Estimates, from a fitted model

ML-estimated bandgap [eV]:
calcium palladium manganese germanide (Ca0.97Pd0.03MnGe) is 0.60
In2FeS3Se is 1.30
Cu6Mn6O24H12 is 1.81
Ga0.71In0.29As0.7Sb0.3 is 0.69
H5InO4 is 4.98
Ga0.94Al0.06As is 1.49
beryllium silver phosphide (BeAgP) [P4/nmm] is 0.98
BaLa1.95Pr0.05ZnO5 is 4.71
AsOI is 2.54
Bi0.31Sb1.69Se3 is 0.98
zinc bismuth telluride (ZnBiTe3) is 0.54
calcium scandium erbium sulfide (CaSc1.9Er0.1S4) is 2.43
sodium cerium aluminum selenide (NaCeAl4Se8) is 2.45
K2MoBr5O is 1.80
cobalt europium sulfide (Co2Eu3S6) is 1.16
NaSnAs0.06P0.94 is 0.95